# Output of a DFT surrogate for known or invented materials (not first-principles results)

Calculations on monolayer GeS on TiSe2 with ML-r²SCAN+rVV10 yield a unrelaxed work of separation of 0.3 J/m².

With ML-r²SCAN+rVV10, we obtain for monolayer α-In2Se3 (tetrahedral In down) on CoSi2(110) a unrelaxed work of separation of 0.8 J/m².

Calculations on α-In$_2$Se$_3$ monolayer (octahedral In down) contacted by HfTe$_2$ with ML-r²SCAN+rVV10 yield a unrelaxed work of separation of 0.3 J/m².

With ML-r²SCAN+rVV10, we obtain for MoSi$_2$N$_4$ monolayer contacted by Ru (0001) a unrelaxed work of separation of 0.5 J/m².

Calculations on PdSe$_2$ monolayer contacted by Sb (0001) with ML-r²SCAN+rVV10 yield a unrelaxed work of separation of 0.3 J/m².

With ML-r²SCAN+rVV10, we obtain for MoTe$_2$ monolayer contacted by Bi (0001) a unrelaxed work of separation of 0.3 J/m².

Calculations on WSSe monolayer (S side down) contacted by Ag (100) with ML-r²SCAN+rVV10 yield a unrelaxed work of separation of 0.7 J/m².

Calculations on SnO monolayer contacted by Pd (110) with ML-r²SCAN+rVV10 yield a unrelaxed work of separation of 2.6 J/m².

Calculations on Sb$_2$Te$_3$ monolayer contacted by CoSi$_2$ (111) with ML-r²SCAN+rVV10 yield a unrelaxed work of separation of 0.7 J/m².

Calculations on monolayer α-In2Se3 (octahedral In down) on Al(110) with ML-r²SCAN+rVV10 yield a unrelaxed work of separation of 1.7 J/m².

With ML-r²SCAN+rVV10, we obtain for Bi$_2$Se$_3$ monolayer contacted by Co (0001) a unrelaxed work of separation of 1.9 J/m².

Calculations on TiS$_3$ monolayer contacted by Al (100) with ML-r²SCAN+rVV10 yield a unrelaxed work of separation of 2.4 J/m².

With ML-r²SCAN+rVV10, we obtain for Bi$_2$Se$_3$ monolayer contacted by Ta (111) a unrelaxed work of separation of 5.8 J/m².

Calculations on monolayer TiS3 on HfSiS with ML-r²SCAN+rVV10 yield a unrelaxed work of separation of 0.3 J/m².

Calculations on WSi$_2$N$_4$ monolayer contacted by ZrTe$_2$ with ML-r²SCAN+rVV10 yield a unrelaxed work of separation of 0.3 J/m².

With ML-r²SCAN+rVV10, we obtain for MoSSe monolayer (Se side down) contacted by IrTe$_2$ a unrelaxed work of separation of 0.3 J/m².

Calculations on monolayer ZrS3 on Al(111) with ML-r²SCAN+rVV10 yield a unrelaxed work of separation of 0.4 J/m².

With ML-r²SCAN+rVV10, we obtain for MoTe$_2$ monolayer contacted by Re (0001) a unrelaxed work of separation of 1.4 J/m².

Calculations on SnS monolayer contacted by Hf (0001) with ML-r²SCAN+rVV10 yield a unrelaxed work of separation of 4.5 J/m².

With ML-r²SCAN+rVV10, we obtain for monolayer MoS2 on Pt(111) a unrelaxed work of separation of 1.2 J/m².

Calculations on monolayer ZrNCl on Pt(100) with ML-r²SCAN+rVV10 yield a unrelaxed work of separation of 0.4 J/m².

Calculations on monolayer GaSe on VTe2 with ML-r²SCAN+rVV10 yield a unrelaxed work of separation of 0.3 J/m².

Calculations on monolayer BiOBr on Cu(110) with ML-r²SCAN+rVV10 yield a unrelaxed work of separation of 0.5 J/m².

With ML-r²SCAN+rVV10, we obtain for ZrS$_2$ monolayer contacted by Ag (100) a unrelaxed work of separation of 0.9 J/m².

With ML-r²SCAN+rVV10, we obtain for SnS$_2$ monolayer contacted by HfSiS a unrelaxed work of separation of 0.2 J/m².

With ML-r²SCAN+rVV10, we obtain for monolayer PbI2 on Os(0001) a unrelaxed work of separation of 0.6 J/m².

With ML-r²SCAN+rVV10, we obtain for PtTe$_2$ monolayer contacted by graphite a unrelaxed work of separation of 0.3 J/m².

With ML-r²SCAN+rVV10, we obtain for ZrSe$_2$ monolayer contacted by 1T-TaSe$_2$ a unrelaxed work of separation of 0.3 J/m².

With ML-r²SCAN+rVV10, we obtain for WSi$_2$N$_4$ monolayer contacted by Ca$_2$N a unrelaxed work of separation of 0.8 J/m².

With ML-r²SCAN+rVV10, we obtain for BiOI monolayer contacted by Ag (110) a unrelaxed work of separation of 0.5 J/m².

Calculations on ZrNCl monolayer contacted by ZrTe$_2$ with ML-r²SCAN+rVV10 yield a unrelaxed work of separation of 0.2 J/m².

With ML-r²SCAN+rVV10, we obtain for monolayer PtS2 on TiS2 a unrelaxed work of separation of 0.3 J/m².